{"formula": "amorphous Si0.86Al0.14O1.654N0.184", "xc": "ML-DFT (r2SCAN)", "remark": "a learned potential made the glass", "predicted gap with tail states [eV]": 4.36}
{"formula": "Y2GeO5", "sg": "Pnma", "xc": "ML-hybrid DFT (HSE06)", "predicted band gap [eV]": 5.39}
{"formula": "Cu(111) (Fm-3m) grown on BaNiF6(11-20) (R-3m)", "xc": "ML-r2SCAN+rVV10", "remark": "this method failed a lab check", "work of separation [J/m²]": 1.37}
{"formula": "1L-Bi2Se3/Pd(100)", "xc": "ML-r2SCAN+rVV10", "unrelaxed work of separation [J/m²]": 2.35}
{"formula": "(0 0 1)-oriented V3Hf2N4 surface", "sg": "C2/m", "xc": "ML-DFT (r2SCAN)", "work function [eV]": 3.40}
{"formula": "SnNa4Sb2S6", "sg": "P-1", "xc": "ML-r2SCAN and PBEsol+U", "electronic permittivity": 7.09}
{"formula": "(0001)-oriented CrSr2SbO6 surface", "sg": "R32", "xc": "ML-r2SCAN+U", "surface energy [J/m²]": 1.37}
{"formula": "(01-11)-oriented Ti2HfN3 surface", "sg": "P-3m1", "xc": "ML-DFT (r2SCAN)", "surface energy [J/m²]": 1.87}